BaZnSnF6 in P3 by ML-r2SCAN+U => G-modulus 20.8 GPa
GaAs1−xSbx (x = 0.9375)–Al0.6875Ga0.3125As0.75Sb0.25 heterointerface (substrate: InP(001)) by ML-HSE06 + spin-orbit coupling (remark: this method failed a lab check) => valence band offset ΔE_v (positive if lower in Al0.6875Ga0.3125As0.75Sb0.25) 0.86 eV
Sm3Cd3SbPbO10 in P4mm by ML-r2SCAN => bulk modulus B 100 GPa
Cmce Ga(111) on P-3m1 Ta2C(01-11) by ML-r2SCAN+rVV10 (remark: this method failed a lab check) => W_sep 2.81 J/m²
Ru2Au2In(110) in P4/mbm by ML-r2SCAN => electron work function 4.70 eV
Dy2CoSi2 in C2/m by ML-r2SCAN => G-modulus 69 GPa
Ca2Zr2Cu2O7 in Pccm, vacant zirconium site by ML-r2SCAN with HSE06 band edges (remark: further charges may be stable) => (+/0) level relative to the valence band maximum 0.49 eV
InGa2As3 in Cc, antisite arsenic on the gallium sublattice, at the chemical potential limit most favorable to the defect by ML-r2SCAN+rVV10 with HSE06 band edges (remark: further charges may be stable) => formation energy (E_F = E_g/2) 1.44 eV
Sr6ZrV3In3O20 in P2_1 by ML-r2SCAN+rVV10 => G-modulus 71 GPa
Bi2MnSnO6 in R3 by ML-r2SCAN+U => valence-band hole effective mass 5.0 m₀
Ca6AgAl in I4/mmm by ML-r2SCAN => Drude plasma energy ħΩ_p 3.64 eV
a-Te-Sb-Pb-S (23 at.% Sb, 22 at.% Pb and 6 at.% S, balance Te) by ML-r2SCAN (remark: a learned potential made the glass) => total dielectric constant (electronic + ionic) 40.7
AsPS3(100) in Ima2 by ML-r2SCAN+rVV10 => E_vac − E_VBM 5.99 eV
TlV4Se5S3(71-2) in Cm, from the bulk band edges by ML-r2SCAN+rVV10 => E_vac − E_VBM 5.39 eV
CsTlSnSe3 in C2/m by ML-r2SCAN+rVV10 => valence-band hole effective mass 1.40 m₀
InxAl1−xAs (x = 0.125)–In0.625Al0.375As0.8125P0.1875 heterointerface (substrate: In0.125Al0.875As(001)) by ML-HSE06 + spin-orbit coupling (remark: this method failed a lab check) => conduction band offset ΔE_c (positive if lower in In0.125Al0.875As) -0.25 eV
amorphous Si68Ag32 oxide by ML-HSE06 (remark: a learned potential made the glass) => predicted band gap including tail states 4.34 eV
K2Pt(310) in I4/mcm by ML-r2SCAN => specific surface energy 0.28 J/m²
SrHf4(PO4)6 in R-3 by ML-r2SCAN => E_f -3.07 eV/atom
La3Ag4Zn4 in Immm by ML-HSE06 => predicted band gap 0.00 eV
Ge4LiAu2 in R-3m by ML-r2SCAN => G-modulus 18.8 GPa
amorphous aluminum tantalum yttrium oxide (Ta/(Al+Ta+Y) = 0.31, Y/(Al+Ta+Y) = 0.31) by ML-HSE06 (remark: a learned potential made the glass) => predicted band gap including tail states 5.09 eV
TaN(10-11) (P-6m2) contact to La2Zr2O7(110) by ML-r2SCAN+rVV10 with HSE06 band edges (remark: this method failed a lab check) => barrier height Φ_Bn 1.26 eV
amorphous As41Mg31Ta28 oxide by an ML model of a learned potential => ρ 4.86 g/cm³